Machine-learning estimates, not calculations

formula; functional; remark; interfacial work of separation [J/m²]
Fm-3m PaAs(100) on C2/m Pt3Si(11-1); ML-predicted r2SCAN+rVV10; -; 2.9
InVO4(010)/ZnO(0001)A junction; ML-predicted r2SCAN+rVV10; -; 1.8
Th(100)/TmIn3(110) junction; ML-predicted r2SCAN+rVV10; -; 2.2
Fe(110)/MnO2(110) junction; ML-predicted r2SCAN+rVV10; this method failed a lab check: work of separation; 2.3
NbO(100)/PbF2(111) junction; ML-predicted r2SCAN+rVV10; this method failed a lab check: work of separation; 1.5
ZrSi2(001)/MnIr(110) junction; ML-predicted r2SCAN+rVV10; -; 3.9
Ta2Si(112)/ZnO(11-20) junction; ML-predicted r2SCAN+rVV10; this method failed a lab check: work of separation; 3
TaB(001)/V3Si(100) junction; ML-predicted r2SCAN+rVV10; -; 4.4
LaCu2(10-11)/CsPbCl3(110) junction; ML-predicted r2SCAN+rVV10; this method failed a lab check: work of separation; 0.9
BaAg2(011)/Ru2B3(10-10) junction; ML-predicted r2SCAN+rVV10; -; 1.9
TiAl3(112)/Ni3C(11-23) junction; ML-predicted r2SCAN+rVV10; -; 4.3
CrB4(001)/ZrTe(10-11) junction; ML-predicted r2SCAN+rVV10; -; 3
IrGe4(0001)/SrCaSn(100) junction; ML-predicted r2SCAN+rVV10; this method failed a lab check: work of separation; 1.7
MnBi(10-10)/Ir3Ge7(110) junction; ML-predicted r2SCAN+rVV10; -; 1.9
In(101) on BaF2(110) (fluorite structure); ML-predicted r2SCAN+rVV10; this method failed a lab check: a work of adhesion's change between two substrates; 0.3
La(001) on Ni2B(112); ML-predicted r2SCAN+rVV10; this method has passed no lab check, and failed one on pairs that react; 3.8
YPtSb(100)/K2PdCl6(100) junction; ML-predicted r2SCAN+rVV10; -; 0.7
Cu2GeTe3(010)/MoSe2(0001) junction; ML-predicted r2SCAN+rVV10; this method failed a lab check: work of separation; 0.3
ZrSe3(001)/ZnO(11-20) junction; ML-predicted r2SCAN+rVV10; -; 0.5
Zr(0001) on rutile-structured TiO2(110); ML-predicted r2SCAN+rVV10; this method failed a lab check: a work of adhesion's change between two substrates; 3.3
MoN(10-10)/La2Si2O7(001) junction; ML-predicted r2SCAN+rVV10; this method failed a lab check: work of separation; 1.6
Cu3Au(111) on diamond-structured C(111); ML-predicted r2SCAN+rVV10; this method failed its lab check; 1.3
HfTe3(001)/RuIn3(101) junction; ML-predicted r2SCAN+rVV10; this method failed a lab check: work of separation; 1.1
Y2C(0001)/ZnSnP2(101) junction; ML-predicted r2SCAN+rVV10; this method failed a lab check: work of separation; 2.3